Estimated by a model fitted to DFT

formula; symmetry; case; theory; remark; result
InP; -; B_In–Be_In complex; surrogate HSE; shallow levels aren't counted; E(+/−) - E_VBM 0.07 eV
monoclinic ZrO2; P21/c; S_O–Co_i complex; ML-HSE; shallow levels aren't counted; E(4+/2+) - E_VBM 1.6 eV
wurtzite GaN; P63mc; W on Ga's site next to interstitial Li; ML-predicted HSE; shallow levels aren't counted; E(3+/2+) - E_VBM 1.35 eV
α-quartz SiO2; P3221; Hf on Si's site next to Li on Si's site; ML-HSE; shallow levels aren't counted; E(+/0) - E_VBM 1.57 eV
4H-SiC; P63mc; B on Si's site next to interstitial Fe; estimated HSE; shallow levels aren't counted; E(0/−) - E_VBM 3 eV
ordered Hf0.5Zr0.5O2; Pc; Li_Hf–Vac_Hf complex, an ordered alloy; ML-predicted HSE; shallow levels aren't counted; E(0/−) - E_VBM 1.12 eV
bixbyite In2O3; Ia-3; Nb on In's site next to interstitial F; surrogate HSE; shallow levels aren't counted; E(2+/+) - E_VBM 0.3 eV
monoclinic HfO2; P21/c; As_Hf–B_Hf complex; surrogate HSE; shallow levels aren't counted; E(+/0) - E_VBM 0.88 eV
beta-Ga2O3; -; Mo_Ga–Vac_O complex; ML-HSE; shallow levels aren't counted; E(+/0) - E_VBM 3.04 eV
β-Si3N4; -; C_Si–Sn_Si complex; ML-predicted HSE; shallow levels aren't counted; E(+/0) - E_VBM 0.6 eV
tetragonal rutile SnO2; -; N_O–Cr_i complex; estimated HSE; shallow levels aren't counted; E(5+/3+) - E_VBM 0.04 eV
hexagonal La2O3; -; As_O–H_i complex; ML-predicted HSE; shallow levels aren't counted; E(4+/2+) - E_VBM 1.84 eV